Q: What does ML-HSE06 give for rhombohedral Zn$_{8}$(TeO)(O$_{2}$)$_{7}$ (space group R3)?
A: The estimated band gap including spin-orbit coupling is 3.19 eV.